crystal & symmetry & case & theory & remark & result \\
\hline
VTc(111) (Pm-3m) deposited on Ni2Si(101) (Pnma) & - & - & ML-r²SCAN+rVV10 & this method failed a lab check & W_sep 4.90 J m⁻² \\
BaAl4O7 & Pmn21 & - & ML-r2SCAN & without LO-TO splitting & highest-frequency Γ mode without LO–TO splitting 961 1/cm \\
LaAsO4 & P21/c & - & ML-r2SCAN & - & total (electronic + ionic) dielectric constant 13.6 \\
amorphous As25Sb63Si12 & - & - & ML-r²SCAN+rVV10 & a learned potential made the glass & E_form 0.12 eV per atom \\
Ir(100) (Fm-3m) deposited on KF(100) (Fm-3m) & - & - & ML-r²SCAN+rVV10 with HSE06 band edges & this method failed a lab check & Schottky barrier height for electrons 4.33 eV \\
CuGa2SSe2 & I-4m2 & - & ML-r2SCAN & - & electronic part of the relative permittivity at the r²SCAN level 8.1 \\
HfYOs2 & Fm-3m & (211) slab & ML-r2SCAN & - & work function φ 3.46 eV \\
Mg3Ga14O24 & Cm & Ga vacancy, in the growth that favours it most & ML-r²SCAN with HSE06 band edges & further charges may be stable & formation energy with the Fermi level at midgap 4.31 eV \\
BaSe & Fm-3m & K at the Ba position, in the growth that favours it most & ML-r²SCAN+rVV10 with HSE06 band edges & further charges may be stable & formation energy with the Fermi level at midgap -0.12 eV \\
Ni2In–InP(001) interface & - & - & ML-r2SCAN & - & energy per unit interface area 0.11 J m⁻² \\
Hf3Sc3TiOs7 & C2/m & (021) slab & ML-r2SCAN & - & work function φ 3.78 eV \\
ordered TlGa3Sn1.5Ge0.5S2 & I-42d & S-on-Ga antisite defect & ML-r²SCAN+rVV10 with HSE06 band edges & further charges may be stable & transition level ε(-/0) measured from the VBM 0.23 eV \\
BaCr2Se4 & Pmmn & - & ML-r2SCAN & - & formation enthalpy -1.31 eV per atom \\
Mg24Ti3MnTe24Se8 & P21 & - & ML-HSE06 & - & estimated bandgap energy 1.24 eV \\
NiPb on amorphous ZrO2 with 4.5 O/nm² between them & - & - & ML-r2SCAN & a learned potential made the glass; this method failed a lab check & gate electrode EWF 4.66 eV \\
In–Hf–Sn–W–O glass (21.4 at.% In, 7.1 at.% Hf, 3.6 at.% Sn, 3.6 at.% W and 64.3 at.% O) & - & - & ML-r²SCAN+rVV10 & a learned potential made the glass & volumetric mass density 7.41 g/cc \\
film of crystalline Zr3AlN4 on Al2O3, with 7 O/nm² at the interface & - & - & ML-r2SCAN & a learned potential made the glass & work of adhesion W_ad for rigid separation 4.31 J m⁻² \\
GeSiAsTe glass (atomic ratio Ge:Si:As:Te = 14:12:7:67) & - & - & ML-r²SCAN+D3 & a learned potential made the glass & estimated electronic gap not counting tail states 1.04 eV \\
Ni17Sb18Pt8Rh6 & Cm & - & ML-r2SCAN & - & formation enthalpy -0.29 eV per atom \\
La3Mn2Fe2 & Immm & (001) slab & ML-r2SCAN & - & work function φ 2.45 eV \\
C14H12Pt6Sn2 & P-1 & - & ML-r²SCAN+rVV10 & - & m_e* 0.73 mₑ \\
Br in Ag at 700 K & - & - & ML-r2SCAN & - & grain boundary segregation free energy -0.51 eV \\
Y4C2Se & Cmcm & - & ML-r2SCAN & - & modulus of rigidity (G) 59 GPa \\
AgAlSnS4 & Imma & at 300 K & ML-r2SCAN & - & monoisotopic lattice thermal conductivity 2.81 W/(m K) \\